Machine-learning estimates, not calculations

ML-estimated r2SCAN+rVV10 predicts that the Ag (001)/Ta2O5 (100) interface (remark: this method failed a lab check: a work of adhesion's change between two substrates) has an interface separation energy of 0.74 J m-2.